| formula | space group | functional | volume-normalised absorption cross-section of a small spherical particle in water over 400–700 nm [μm²/μm³] |
|---|---|---|---|
| strontium tantalum nickel antimonide (Sr2TaNi2Sb3) | Fddd | ML-r²SCAN | 15.2 |
| Nb2Rh2Zn | Cmcm | ML-r²SCAN | 10.3 |
| CaPtAu2 | P4/mmm | ML-r²SCAN | 21.2 |
| scandium osmium arsenide (ScOs6As4) | P-6m2 | ML-r²SCAN | 9.8 |
| Hf2Cr3Pd4Rh6S30 | R3m | ML-r²SCAN | 10.8 |
| cerium titanium nitride (Ce5TiN5) | C2/m | ML-r²SCAN | 18.6 |
| La-Au-Zn compound LaAu3Zn | P21/m | ML-r²SCAN | 23.2 |
| ScHfV4 | F-43m | ML-r²SCAN | 12.3 |
| AlSiSe2 | I4/mcm | ML-r2SCAN+rVV10 | 5.11 |
| scandium zinc platinum silicide (ScZnPtSi3) | I4/mmm | ML-r²SCAN | 12.4 |
| Sn8Pd9Pt3 | Cmcm | ML-r²SCAN | 19.3 |
| Ca-Mg-Bi compound CaMg4Bi2 | P42/mnm | ML-r²SCAN | 13.1 |